Properties predicted by machine learning for known or invented materials:

With ML-HSE06 with spin–orbit coupling, we obtain for the CdS1−xTex (x = 0.375)/Zn0.75Cd0.25Se0.25Te0.75 heterojunction (substrate: InP(110)) (remark: this method failed a lab check) an Ev(first layer) - Ev(second layer) of -0.38 eV.

With ML-HSE06 with spin–orbit coupling, we obtain for the InxAl1−xN (x = 0.0625)/InxAl1−xN (x = 0.3125) heterojunction (substrate: ZnO(0001)) (remark: this method failed a lab check) an Ev(first layer) - Ev(second layer) of -0.37 eV.

With ML-HSE06 with spin–orbit coupling, we obtain for the GaP1−xSbx (x = 0.375)/Si1−xGex (x = 0.5) heterojunction (substrate: Si0.59375Ge0.40625(110)) (remark: this method failed a lab check) an Ev(first layer) - Ev(second layer) of 0.24 eV.

Calculations on the InxGa1−xAs (x = 0.5625)/AlxGa1−xSb (x = 0.625) heterojunction (substrate: InP0.75Sb0.25(001)) with ML-HSE06 with spin–orbit coupling (remark: this method failed a lab check) yield an Ev(first layer) - Ev(second layer) of -0.30 eV.

With ML-HSE06 with spin–orbit coupling, we obtain for the InxGa1−xAs (x = 0.375)/Al0.5625Ga0.4375As0.4375Sb0.5625 heterojunction (substrate: GaAs0.625Sb0.375(001)) (remark: this method failed a lab check) an Ev(first layer) - Ev(second layer) of -0.26 eV.

With ML-HSE06 with spin–orbit coupling, we obtain for the AlxGa1−xAs (x = 0.125)/InxAl1−xP (x = 0.625) heterojunction (substrate: GaAs0.1875P0.8125(110)) (remark: this method failed a lab check) an Ev(first layer) - Ev(second layer) of 0.53 eV.

With ML-HSE06 with spin–orbit coupling, we obtain for InP/AlAs on GaAs(001) (remark: this method failed a lab check) an Ev(first layer) - Ev(second layer) of 0.25 eV.

With ML-HSE06 with spin–orbit coupling, we obtain for the InxAl1−xAs (x = 0.3125)/ZnxMg1−xTe (x = 0.875) heterojunction (substrate: InAs(110)) (remark: this method failed a lab check) an Ev(first layer) - Ev(second layer) of 0.05 eV.

With ML-HSE06 with spin–orbit coupling, we obtain for Hg0.5625Cd0.4375S/Zn0.625Cd0.375S0.0625Se0.625Te0.3125 on InAs(001) (remark: this method failed a lab check) an Ev(first layer) - Ev(second layer) of -0.41 eV.

With ML-HSE06 with spin–orbit coupling, we obtain for the ZnxCd1−xSe (x = 0.9375)/Al0.3125Ga0.6875P0.625Sb0.375 heterojunction (substrate: GaAs(001)) (remark: this method failed a lab check) an Ev(first layer) - Ev(second layer) of -1.09 eV.

With ML-HSE06 with spin–orbit coupling, we obtain for the aluminum phosphide/In0.0625Ga0.9375P0.625Sb0.375 heterojunction (substrate: GaAs(001)) (remark: this method failed a lab check) an Ev(first layer) - Ev(second layer) of -1.24 eV.

With ML-HSE06 with spin–orbit coupling, we obtain for the CdxMg1−xTe (x = 0.5625)/Cd0.875Mg0.125Se0.25Te0.75 heterojunction (substrate: CdTe(110)) (remark: this method failed a lab check) an Ev(first layer) - Ev(second layer) of -0.13 eV.

With ML-HSE06 with spin–orbit coupling, we obtain for the GaAs1−xSbx (x = 0.75)/In0.125Ga0.875As0.6875Sb0.3125 heterojunction (substrate: GaAs(001)) (remark: this method failed a lab check) an Ev(first layer) - Ev(second layer) of 0.39 eV.

Calculations on the AlxGa1−xAs (x = 0.9375)/Si1−xGex (x = 0.34375) heterojunction (substrate: Al0.5625Ga0.4375As(001)) with ML-HSE06 with spin–orbit coupling (remark: this method failed a lab check) yield an Ev(first layer) - Ev(second layer) of -0.68 eV.

Calculations on the InxGa1−xAs (x = 0.75)/In0.875Ga0.125As0.75P0.25 heterojunction (substrate: InP(001)) with ML-HSE06 with spin–orbit coupling (remark: this method failed a lab check) yield an Ev(first layer) - Ev(second layer) of 0.09 eV.

Calculations on Al0.125Ga0.875As/In0.9375Ga0.0625P on GaAs(001) with ML-HSE06 with spin–orbit coupling (remark: this method failed a lab check) yield an Ev(first layer) - Ev(second layer) of 0.24 eV.

Calculations on the InAs1−xPx (x = 0.125)/InxAl1−xAs (x = 0.125) heterojunction (substrate: InP(001)) with ML-HSE06 with spin–orbit coupling (remark: this method failed a lab check) yield an Ev(first layer) - Ev(second layer) of 0.42 eV.

With ML-HSE06 with spin–orbit coupling, we obtain for the In0.1875Al0.125Ga0.6875As/In0.5Al0.125Ga0.375As heterojunction (substrate: GaAs(001)) (remark: this method failed a lab check) an Ev(first layer) - Ev(second layer) of -0.10 eV.

Calculations on the In0.125Al0.75Ga0.125N/InxGa1−xN (x = 0.375) heterojunction (substrate: In0.1875Ga0.8125N(10−10)) with ML-HSE06 with spin–orbit coupling (remark: this method failed a lab check) yield an Ev(first layer) - Ev(second layer) of -0.48 eV.

Calculations on the In0.6875Al0.3125Sb0.5625P0.4375/In0.625Al0.1875Ga0.1875As heterojunction (substrate: GaAs(110)) with ML-HSE06 with spin–orbit coupling (remark: this method failed a lab check) yield an Ev(first layer) - Ev(second layer) of 0.47 eV.

Calculations on Zn0.8125Mg0.1875Te/ZnTe on ZnTe(001) with ML-HSE06 with spin–orbit coupling (remark: this method failed a lab check) yield an Ev(first layer) - Ev(second layer) of -0.11 eV.

Calculations on In0.125Ga0.875As/In0.5Al0.5As on AlAs0.375Sb0.625(001) with ML-HSE06 with spin–orbit coupling (remark: this method failed a lab check) yield an Ev(first layer) - Ev(second layer) of 0.42 eV.

With ML-HSE06 with spin–orbit coupling, we obtain for the Hg0.375Zn0.625S0.625Se0.375/AlxGa1−xAs (x = 0.1875) heterojunction (substrate: InP(110)) (remark: this method failed a lab check) an Ev(first layer) - Ev(second layer) of -0.77 eV.

Calculations on the ZnxCd1−xSe (x = 0.8125)/In0.6875Al0.125Ga0.1875As0.3125P0.6875 heterojunction (substrate: InP(001)) with ML-HSE06 with spin–orbit coupling (remark: this method failed a lab check) yield an Ev(first layer) - Ev(second layer) of -0.45 eV.